According to ML-r²SCAN, amorphous Fe$_{57}$Ga$_4$B$_{26}$P$_{13}$ (at.%) (remark: a learned potential made the glass; the modulus is about 15% above a fully relaxed glass's) has a Young's modulus (Y) of 180 GPa.
At the ML-r2SCAN with HSE06 band edges level, Ge on As's site in Sr3Mg2Cu2As4 [P-3m1] (remark: further charges may be stable) shows an E(0/−1) - E$_{VBM}$ of 0.00 eV.
At the ML-r²SCAN level, the (2 1 1) face of pyrochlore Tl$_2$Ge$_2$O$_7$ shows a surface energy σ of 1.23 J/m².
According to ML-HSE06, orthorhombic Nb$_8$InY$_7$O$_{32}$ [Pbcn] has an estimated VBM–CBM gap of 5.25 eV.
At the ML-HSE06 level, PbTiO3 [P21/m] shows an estimated VBM–CBM gap of 3.81 eV.
At the ML-r²SCAN level, amorphous (HfO$_2$)$_{0.58}$(TiO$_2$)$_{0.42}$ (remark: a learned potential made the glass) shows a static dielectric constant of 22.8.
According to ML-r²SCAN, an isolated Sn impurity in hexagonal titanium [P6$_3$/mmc] has a solution energy referenced to the solute's elemental chemical potential of -1.10 eV.
At the ML-HSE06 + SOC level, a Ga$_{0.9375}$Al$_{0.0625}$N/In$_{0.1875}$Al$_{0.125}$Ga$_{0.6875}$N heterostructure, strained to ZnO (0001) (remark: this method failed a lab check) shows a ΔE$_c$ (In$_{0.1875}$Al$_{0.125}$Ga$_{0.6875}$N relative to Al$_{0.0625}$Ga$_{0.9375}$N) of -0.38 eV.
According to ML-r2SCAN+rVV10 with HSE06 band edges, a Si (110)/Ca$_2$SnO$_4$ (101) junction has a ΔE$_v$ (Si relative to Ca$_2$SnO$_4$) of 2.94 eV.
According to ML-r²SCAN, trigonal IrNaTeO$_6$ [P-31c] (at 300 K) has a lattice thermal conductivity κ$_l$ in the absence of isotopic disorder of 6.9 W m⁻¹ K⁻¹.
According to ML-r²SCAN, amorphous Ge$_{15}$Se$_{54}$S$_{31}$ (at.%) (remark: a learned potential made the glass) has a static dielectric constant of 6.60.
At the ML-r²SCAN level, amorphous Si16Ta11Te73 (remark: a learned potential made the glass) shows a static dielectric constant of 17.7.